{"formula": "CsCuS2SeTh", "sg": "Cmcm", "case": "(112)-oriented surface", "xc": "ML-DFT (r2SCAN)", "DFT-r2SCAN OH adsorption energy [eV]": -0.25}
{"formula": "Ti4GaPN2", "sg": "P-6m2", "case": "(20-21) surface", "xc": "ML-BEEF-vdW, on RPBE's structures", "H adsorption energy (BEEF-vdW) [eV]": -0.65}
{"formula": "AgVS2", "sg": "P63/mmc", "case": "(0001) surface", "xc": "an ML model of the study of adsorption in HSE06+D4 (starting from r²SCAN's structures)", "hydrogen adsorption energy E_ads at the HSE06-D4 level [eV]": 0.19}
{"formula": "Bi4O9Sc2", "sg": "P-3c1", "case": "(0001)-oriented surface", "xc": "ML-RPBE", "DFT (RPBE) adsorption energy for H* [eV]": 0.29}
{"formula": "La3W2Pd6", "sg": "I4/mmm", "case": "(103) surface", "xc": "ML-DFT (r2SCAN)", "O adsorption energy (r2SCAN) [eV]": -2.70}
{"formula": "MgGeO3", "sg": "R-3", "case": "(0001) surface", "xc": "ML-RPBE", "DFT (RPBE) adsorption energy for N* [eV]": 3.12}
{"formula": "BaC2O6Sr", "sg": "Pmc2_1", "case": "(010)-oriented surface", "xc": "ML-DFT (r2SCAN)", "H adsorption energy (r2SCAN) [eV]": 1.34}
{"formula": "FeGa3O9PuTl", "sg": "P-31c", "case": "(11-22)-oriented surface", "xc": "an ML model of the study of adsorption in HSE06 (starting from r²SCAN's structures)", "hydrogen adsorption energy calculated with the HSE06 hybrid functional [eV]": -1.35}
{"formula": "NZr", "sg": "Fm-3m", "case": "(100)-oriented surface", "xc": "ML-DFT (r2SCAN)", "O adsorption energy (r2SCAN) [eV]": -1.20}
{"formula": "CoNiPtTa", "sg": "Pmmm", "case": "(001)-oriented surface", "xc": "an ML model of the study of adsorption in HSE06 (starting from r²SCAN's structures)", "nitrogen adsorption energy calculated with the HSE06 hybrid functional [eV]": -1.12}
{"formula": "AlCo", "sg": "Pm-3m", "case": "(110)-oriented surface", "xc": "ML-RPBE", "DFT (RPBE) adsorption energy for H* [eV]": -0.55}
{"formula": "BCo2Fe2Th", "sg": "Amm2", "case": "(113)-oriented surface", "xc": "ML-DFT (r2SCAN)", "N adsorption energy (r2SCAN) [eV]": -1.93}
{"formula": "AlO6SnTa", "sg": "P4_2nm", "case": "(110)-oriented surface", "xc": "ML-RPBE", "ΔE_CH3* (RPBE) [eV]": 0.31}
{"formula": "CaThCr2", "sg": "C2/c", "case": "(001) surface", "xc": "ML-DFT (r2SCAN)", "O adsorption energy (r2SCAN) [eV]": -2.91}
{"formula": "PdIrO4", "sg": "P2/m", "case": "(10-1) surface", "xc": "ML-RPBE", "DFT (RPBE) adsorption energy for S* [eV]": 0.21}
{"formula": "AuCr2Pd9", "sg": "P4/mmm", "case": "(102)-oriented surface", "xc": "ML-DFT (r2SCAN)", "H adsorption energy (r2SCAN) [eV]": -0.65}
{"formula": "Ca2CeP4Pa", "sg": "P2/m", "case": "(101)-oriented surface", "xc": "ML-DFT (r2SCAN)", "DFT-r2SCAN H2O adsorption energy [eV]": -0.73}
{"formula": "O5RaZr2", "sg": "P2/m", "case": "(20-1)-oriented surface", "xc": "an ML model of the study of adsorption in HSE06+D4 (starting from r²SCAN's structures)", "hydrogen adsorption energy E_ads at the HSE06-D4 level [eV]": 1.12}
{"formula": "SrBa3GeSi", "sg": "R-3m", "case": "(0001) surface", "xc": "an ML model of the study of adsorption in HSE06+D4 (starting from r²SCAN's structures)", "oxygen adsorption energy E_ads at the HSE06-D4 level [eV]": -1.18}
{"formula": "GeNb2Zr", "sg": "Cmcm", "case": "(011)-oriented surface", "xc": "ML-DFT (r2SCAN)", "H adsorption energy (r2SCAN) [eV]": -1.31}
{"formula": "As3Ga5Te3", "sg": "Pmm2", "case": "(100)-oriented surface", "xc": "ML-RPBE", "DFT (RPBE) adsorption energy for H* [eV]": 0.07}
{"formula": "Mn3Ni9Ag4", "sg": "Pm-3m", "case": "(111) surface", "xc": "an ML model of the study of adsorption in HSE06 (starting from r²SCAN's structures)", "CO adsorption energy (HSE06) [eV]": -1.92}
{"formula": "Au2Ga4N3Ti9", "sg": "Imm2", "case": "(010)-oriented surface", "xc": "an ML model of the study of adsorption in HSE06+D4 (starting from r²SCAN's structures)", "hydrogen adsorption energy E_ads at the HSE06-D4 level [eV]": -0.82}
{"formula": "BiTi8", "sg": "R-3", "case": "(0001)-oriented surface", "xc": "ML-RPBE", "DFT (RPBE) adsorption energy for H* [eV]": -1.05}
{"formula": "AlP3Ti4", "sg": "P6_3/mmc", "case": "(10-10)-oriented surface", "xc": "an ML model of the study of adsorption in HSE06+D4 (starting from r²SCAN's structures)", "hydrogen adsorption energy E_ads at the HSE06-D4 level [eV]": -0.74}
{"formula": "NbSi2", "sg": "P6_222", "case": "(11-21)-oriented surface", "xc": "an ML model of the study of adsorption in HSE06+D4 (starting from r²SCAN's structures)", "hydrogen adsorption energy E_ads at the HSE06-D4 level [eV]": -0.32}
{"formula": "InPPt4", "sg": "P4/mmm", "case": "(112)-oriented surface", "xc": "an ML model of the study of adsorption in HSE06+D4 (starting from r²SCAN+rVV10's structures)", "E_ads of CO (HSE06+D4) [eV]": -1.93}
{"formula": "C3Ir5", "sg": "C2/c", "case": "(20-1) surface", "xc": "ML-DFT (r2SCAN)", "O adsorption energy (r2SCAN) [eV]": 0.13}
{"formula": "Ag6Mn", "sg": "Fm-3m", "case": "(210)-oriented surface", "xc": "ML-RPBE", "DFT (RPBE) adsorption energy for H* [eV]": 0.14}
{"formula": "CaTe5Zn", "sg": "R-3m", "case": "(0001)-oriented surface", "xc": "ML-DFT (r2SCAN)", "DFT-r2SCAN OH adsorption energy [eV]": 0.90}
{"formula": "In3GaN4", "sg": "Pmn21", "case": "(210) surface", "xc": "an ML model of the study of adsorption in HSE06+D4 (starting from r²SCAN's structures)", "sulfur adsorption energy E_ads at the HSE06-D4 level [eV]": -0.70}
{"formula": "NTi4Zn2", "sg": "P-3m1", "case": "(0001)-oriented surface", "xc": "ML-DFT (r2SCAN)", "F adsorption energy (r2SCAN) [eV]": -2.61}